Estimates, from a fitted model

# ML-estimated mean atomic volume [Å³/atom]; ML-estimated highest optical mode frequency [cm⁻¹]; ML-estimated characteristic Debye temperature [K]; ML-estimated melting point [K]; ML-estimated thermal conductivity [W m⁻¹ K⁻¹]
CoH₆S₂Pb₄O₁₄ (space group #2), 12.21 2509 250 841 1.09
K₆Ge₃As₅, 30.1 296 200 934 1.49
Mn₂SiPt₃, 14.62 322 280 1611 16.5
Cd₂Rh (space group #123), 19.73 200 230 1128 52
CaV₂Te₂O₁₂, 13.71 976 410 1177 2.51
GdSiMo, 19.68 343 310 1925 9.5
La₃IrO₇, 14.29 696 370 1974 2.63
TlPH4NO4F, 11.79 2996 230 544 0.68
CaAg2H16S6N2O8, 11.24 2702 270 474 0.74
MgAs₀.₁Zn₀.₉Ag₂ (space group #225), 16.85 233 240 1001 89
KSi₆H₂N₉, 10.63 1598 820 1614 12.4
IrAu, 15.31 168 240 1760 51
Na₄Nb₃Cl₆O₁₀, 18.08 905 270 745 1.35
CsTe2Cl, 38.2 202 130 706 0.72
Mg₃(SiP₂)₂ (space group #15), 20.1 488 460 1529 5.7
Cs₃CoH₅, 23.4 1401 150 643 1.23